Neural-network predictions for materials that may not exist.

YSbSe3 (No. 160) | ML-DFT-r2SCAN | estimated bandgap 1.14 eV
Sr24Mo8GeN31 (Cm) | ML-r2SCANh | estimated bandgap 1.12 eV
Ba2MgTe4Pt3 (No. 160) | ML-DFT-r2SCAN | estimated bandgap 0.00 eV
PbMn4Bi8 (Cmc21) | ML-DFT-r2SCAN | estimated bandgap 0.00 eV